ML-r²SCAN+D3 gives amorphous GaGeAsTeS (atomic ratio Ga:Ge:As:Te:S = 13:17:16:43:11) (remark: a learned potential made the glass) a formation energy of -0.09 eV/atom.